crystal & space group & method & result \\
\hline
La$_2$NiP$_3$Rh$_4$ & P$\bar{4}$m2 & ML-DFT-r2SCAN & largest intraband plasma frequency 2.87 eV \\
Nb$_4$O$_{21}$Ra$_7$Ti$_2$ & R$\bar{3}$m & ML-DFT-r2SCAN & mean longitudinal optical phonon energy 62.8 meV \\